compound, space group, theory, n
Mg2GeSiAs4, I-4, "ML-r2SCAN, of the electrons alone, at long wavelengths", 3.05